Values estimated by a neural network for known or invented materials

According to ML-r2SCAN, rhombohedral As2 Ca1 Ga1 Zn1 (space group R$\bar{3}$m) has a m$_h$* (DOS) of 0.71 mₑ. According to ML-r2SCAN, rhombohedral F6 K2 Li1 Lu1 (space group R$\bar{3}$m) has a r²SCAN bandgap excluding SOC of 7.67 eV.